{"formula": "ZnTlVF₆", "sg": "C2, #5", "case": "(001) facet, from the bulk band edges", "xc": "ML-r2SCAN+U", "ionization potential [eV]": 5.6}
{"formula": "CaAs₂O₆", "sg": "P3̄1m, #162", "case": "neutral Ca vacancy, Ca-rich", "xc": "ML-DFT-r2SCAN", "formation energy [eV]": 13.1}
{"formula": "MnRh₂Al₃", "sg": "P4/mmm, #123", "xc": "ML-DFT-r2SCAN", "remark": "without LO-TO splitting", "highest zone-center phonon [cm-1]": 385}
{"formula": "NbO/diamond (111) interface", "xc": "ML-r2SCAN with HSE06 band edges", "remark": "this method failed a lab check", "electron barrier [eV]": 4.2}
{"formula": "InCa7O12", "sg": "Im-3", "xc": "ML-DFT-HSE06", "estimated band gap [eV]": 0.0}
{"formula": "EuHBr₂", "sg": "R3̄, #148", "xc": "ML-r2SCAN+rVV10", "estimated band gap [eV]": 0.4}
{"formula": "Ti₄BN₃", "sg": "Pm3̄m, #221", "case": "N vacancy hopping, path: the easiest", "xc": "ML-r2SCAN on a learned potential's paths", "migration barrier [eV]": 4.1}
{"formula": "RbNaMnO₃", "sg": "P2₁/m, #11", "xc": "ML-DD-r2SCANH with spin-orbit coupling", "estimated band gap [eV]": 4.2}
{"formula": "Ba₂SnN₄", "sg": "Cmce, #64", "case": "N self-interstitial", "xc": "ML-r2SCAN with HSE06 band edges", "remark": "further charges may be stable", "transition level above valence band (+1/0) [eV]": 0.7}
{"formula": "amorphous Co23B36Fe33Ni8", "xc": "ML-DFT-r2SCAN", "remark": "a learned potential made the glass", "density [g/cm³]": 7.4}
{"formula": "melt-quenched amorphous 56.2Ga₂O₃–28.1GeO₂–15.6ZnO (mol%)", "xc": "ML-r2SCAN+rVV10", "remark": "a learned potential made the glass", "density [g/cm³]": 5.1}
{"formula": "Lu5Si3 on Si(111), with segregated As", "xc": "ML-DFT-r2SCAN", "interface energy [J/m²]": 0.3}
{"formula": "Na3Ca2RhO6", "sg": "C2/m", "xc": "ML-r2SCANh", "remark": "without LO-TO splitting", "highest zone-center phonon [cm-1]": 596}
{"formula": "NbSb₃Se₁₀", "sg": "Cc, #9", "xc": "ML-r2SCAN+rVV10", "estimated band gap [eV]": 0.9}
{"formula": "Hf₃MnSbRu₄Pt₄", "sg": "P6̄m2, #187", "case": "(101̄0) facet", "xc": "ML-r2SCAN+rVV10", "work function [eV]": 4.5}
{"formula": "Si", "sg": "P3121", "case": "interstitial H", "xc": "ML-r2SCAN+rVV10 with HSE06 band edges", "remark": "further charges may be stable", "transition level above valence band (0/-1) [eV]": 0.8}